Surrogate-model predictions

[surrogate r2SCAN+rVV10] Ta2Ni (110) [I4/mcm]/PbS (111) [Fm-3m] interface (remark: this method failed a lab check: work of separation): W_sep = 3.05 J m-2
[surrogate r2SCAN+rVV10] C (110) [Fd-3m]/HfO2 (001) [P42/nmc] interface: W_sep = 2.25 J m-2
[surrogate r2SCAN+rVV10] Cmcm YSi(010) on Pnma ZrPtGe(101): W_sep = 2.41 J m-2
[surrogate r2SCAN+rVV10] P63/mmc Nb2GaC(0001) on P6/mmm ScB2(10-11): W_sep = 4.13 J m-2